Please note that all values here are machine-learned estimates of the indicated method's results, not actual calculations or measurements. Some random noise has been added.

The estimated r2SCAN+rVV10 functional places the work of separation for Na(110) deposited over 11.1 atoms of F per square nanometre on fluorite-type SrF2(111) (remark: this method failed a lab check: a work of adhesion's change between two substrates) at 0.8 J/m2.
Modelling a single H atom replacing Sb and Si at a site normally held by Ga in adjacent positions in the zinc-blende GaSb lattice (remark: all defects neutral) with estimated HSE06, one finds that the pair binding energy is 1.1 eV.
In estimated HSE06, the pair binding energy associated with the Na-on-Mo substitution adjacent to the Mo vacancy in bulk 2H-MoS2 (remark: all defects neutral) is 0.9 eV.
[estimated r2SCAN+rVV10] The relaxed separation work (lower of the values for leaving the impurity on the film or on the substrate) for CuAl2-type Ni2B(101) covered first with H at a dose of 3.8e14 cm^-2 and then with TiN(001) (remark: this method has passed no lab check, and failed one on pairs that react) is about 2.1 J/m².
